At the ML-DFT (r2SCAN) level, a (20-21) slab of Sc₃Si (space group No. 194) shows a specific surface energy of 1.3 J m-2.
According to ML-DFT (PBEsol), a (100) slab of Ti₂Mo₂C₃ (space group No. 12) has a specific surface energy of 3.1 J m-2.
At the ML-DFT (r2SCAN) level, the (102) surface of Sc7Pd3H8 (space group P4/mmm) shows a specific surface energy of 1.3 J m-2.
At the ML-r²SCAN+rVV10 level, a (0001) slab of MgZn₂F₆ (space group No. 162) shows a specific surface energy of 0.8 J m-2.